Estimated by a model fitted to DFT

When I4/mcm RbN3(112) covered by Fm-3m NiO(100) is calculated with ML-predicted r2SCAN+rVV10, the work of separation is 0.69 J/m².

When Cc Cu2GeS3(010) covered by Immm Rb2PtS2(001) is calculated with ML-predicted r2SCAN+rVV10, the work of separation is 0.44 J/m².

When R-3m KLuS2(0001) covered by F-43m GaAs(110) is calculated with ML-predicted r2SCAN+rVV10, the work of separation is 0.26 J/m².

We ran ML-predicted r2SCAN+rVV10 on Pmn21 WTe2(001) covered by P6/mmm ScB2(0001) and found that its work of separation is 1.56 J/m².

When R-3m BaGeF6(10-10) covered by R-3m KLaO2(10-14) is calculated with ML-predicted r2SCAN+rVV10, the work of separation is 0.48 J/m².

We ran ML-predicted r2SCAN+rVV10 on P63/mmc CuAlO2(11-20) covered by P4/nmm InBi(102) (remark: this method failed a lab check: work of separation) and found that its work of separation is 0.61 J/m².

When P-43m Cu3NbSe4(110) covered by Fm-3m SrF2(110) is calculated with ML-predicted r2SCAN+rVV10, the work of separation is 0.52 J/m².

When P63/mmc TiSe(10-10) covered by Fm-3m InTe(100) is calculated with ML-predicted r2SCAN+rVV10, the work of separation is 0.76 J/m².